ML-r²SCAN gives CoN3Y2 (space group #59) a transport spin polarisation of -2 %.
ML-r²SCAN gives C2MnTi (space group #141) a transport spin polarisation of -5 %.